None of the values below was calculated or measured; each is a machine-learned estimate of what the named method would yield. Some random noise has been added.

Density functional theory with ML-HSE06 puts the neutral complex binding energy for one F atom in place of a host As atom paired with one Hf atom in place of a host Al atom at nearest-neighbour distance in zinc-blende AlAs at 0.6 eV.
Evaluating the neutral-state binding energy for rutile GeO2 containing Sn occupying one Ge site and the O_i defect as nearest neighbours with ML-HSE06 gives about 0.2 eV.
For reference, the ML-HSE06 pair dissociation energy (energy needed to split the neutral pair into isolated neutral defects) for substitutional Na on the Al site paired with the Fe interstitial at nearest-neighbour distance in wurtzite AlN is about 5.33 eV.
In this work, the binding energy (cost of moving the two defects far apart, all species neutral) for the nearest-neighbour configuration of the P-on-O substitution and one Te atom in place of a host O atom in TiO2 (P42/mnm) at the ML-HSE06 level is about 0.4 eV.
What does ML-HSE06 give for the neutral-pair binding energy (positive when the pair is more stable than its separate neutral parts) of a complex of substitutional P on the O site and the N_O substitutional defect at nearest-neighbour separation in Sc2O3 (Ia-3)? 1.0 eV.
Density functional theory with ML-HSE06 puts the pair binding energy (neutral charge states, negative if unbound) for P at a site normally held by Mo next to the Pt_Te substitutional defect in monolayer MoTe2 at about 2.0 eV.
For the N-on-O substitution directly beside a single C interstitial in Ga2O3 (C2/m), the ML-HSE06 pair binding strength (energy by which the neutral pair lies below its separate neutral constituents) is 2.2 eV.
At the ML-HSE06 level, the neutral-pair binding energy (positive when the pair is more stable than its separate neutral parts) for the 1NN complex of the Li-on-Ga substitution with substitutional Ca on the Ga site in zinc-blende GaSb is 0.7 eV.
The ML-HSE06 value of the binding energy (cost of moving the two defects far apart, all species neutral) for As occupying one O site directly beside Na occupying one Zr site in monoclinic ZrO2 is 3.6 eV.
Here the pair binding energy (neutral charge states, negative if unbound) for 3C-SiC containing a single Cl atom replacing C and a single B interstitial as nearest neighbours is given by ML-HSE06 as 0.2 eV.
Result for rutile TiO2 with an extra O atom between lattice sites sitting right next to a single Co interstitial, ML-HSE06 level, defect binding energy (pair and separate parts all uncharged, positive means bound): 2.3 eV.
Estimated defect-pair binding energy for a single N interstitial in the first coordination shell of one O atom in an interstitial position in Y2O3 (Ia-3) (remark: all defects neutral) (ML-HSE06): 1.8 eV.
At the ML-HSE06 level, the association energy (energy released on pairing, with all species neutral) for an interstitial H atom and a single S atom replacing O on neighbouring sites in cuprite Cu2O is 0.27 eV.
